Surrogate-model predictions (not first-principles results)

Ra2NaGdTe3Se2 in Pmm2, Fe on Gd's site | ML-r²SCAN+rVV10 with HSE06 band edges (remark: further charges may be stable) | transition level above valence band (0/-1) 0.56 eV
GeSe2 in I-42d, N on Ge's site | ML-r²SCAN+rVV10 with HSE06 band edges (remark: further charges may be stable) | transition level above valence band (0/-1) 1.04 eV
Cu2CdSiTeSe3 in Cm, Al on Si's site | ML-r²SCAN with HSE06 band edges (remark: further charges may be stable) | transition level above valence band (0/-1) 0.05 eV
Ta2O5 in C2/c, substitutional niobium on the tantalum site | ML-HSE06 (remark: further charges may be stable) | transition level above valence band (0/-1) 4.13 eV
Ca2Al2Hf2O9 in Pbcn, La on Hf's site | ML-HSE06 (remark: further charges may be stable) | transition level above valence band (0/-1) 1.06 eV
MgSiP2 in I-42d, substitutional carbon on the phosphorus site | ML-HSE06 (remark: further charges may be stable) | transition level above valence band (0/-1) 0.33 eV
KCuF3 in Pnma, interstitial F | ML-DD-RSH-CAM (remark: further charges may be stable) | transition level above valence band (0/-1) 3.87 eV
Zn3Se2S in Cc, substitutional lithium on the zinc site | ML-HSE06 (remark: further charges may be stable) | transition level above valence band (0/-1) 0.06 eV
CdAlAsSe in R3m, Li on Cd's site | ML-DD-RSH-CAM (remark: further charges may be stable) | transition level above valence band (0/-1) 0.43 eV
RhSbP in P2_1/c, substitutional germanium on the phosphorus site | ML-r²SCAN with HSE06 band edges (remark: further charges may be stable) | transition level above valence band (0/-1) 0.00 eV
MgSiAsP in Cc, Fe on Mg's site | ML-r²SCAN with HSE06 band edges (remark: further charges may be stable) | transition level above valence band (0/-1) 1.71 eV
Rb2Ca2Si3O9 in Pc, silicon on the calcium site | ML-HSE06 (remark: further charges may be stable) | transition level above valence band (0/-1) 5.77 eV
Tb3CuSiSe7 in P6_3, substitutional rhodium on the copper site | ML-r²SCAN with HSE06 band edges (remark: further charges may be stable; 4f levels left out) | transition level above valence band (0/-1) 1.83 eV
MgBeTe2 in I-42d, Mg vacancy | ML-HSE06 (remark: further charges may be stable) | transition level above valence band (0/-1) 0.79 eV
CdP2 in P4_32_12, substitutional silicon on the phosphorus site | ML-r²SCAN with HSE06 band edges (remark: further charges may be stable) | transition level above valence band (0/-1) 0.75 eV
ordered W0.5Mo0.5Se2 in Cmm2, substitutional nitrogen on the selenium site | ML-r²SCAN+rVV10 with HSE06 band edges (remark: further charges may be stable) | transition level above valence band (0/-1) 0.30 eV
CuAlSeTe in I2_12_12_1, aluminum-site vacancy | ML-r²SCAN with HSE06 band edges (remark: further charges may be stable) | transition level above valence band (0/-1) 0.21 eV
Y5AgSe8 in F-43m, Se vacancy | ML-HSE06 (remark: further charges may be stable) | transition level above valence band (0/-1) 2.49 eV
ordered Mg0.5Zn0.5S in P-4m2, substitutional potassium on the zinc site | ML-r²SCAN with HSE06 band edges (remark: further charges may be stable) | transition level above valence band (0/-1) 1.06 eV
Tb2Ti2O5S2 in I4/mmm, Mg on Tb's site | ML-r²SCAN with HSE06 band edges (remark: further charges may be stable; 4f levels left out) | transition level above valence band (0/-1) 0.08 eV
ordered Sc0.125Al0.875N in Cm, substitutional silicon on the scandium site | ML-r²SCAN with HSE06 band edges (remark: further charges may be stable) | transition level above valence band (0/-1) 5.07 eV
Sr2BiV3O11 in P-1, substitutional manganese on the vanadium site | ML-HSE06 (remark: further charges may be stable) | transition level above valence band (0/-1) 2.35 eV
NaAlInCuS4 in P21, Cu vacancy | ML-DD-RSH-CAM (remark: further charges may be stable) | transition level above valence band (0/-1) 0.86 eV
TaI2Cl2 in Immm, substitutional oxygen on the chlorine site | ML-r²SCAN+rVV10 with HSE06 band edges (remark: further charges may be stable) | transition level above valence band (0/-1) 1.16 eV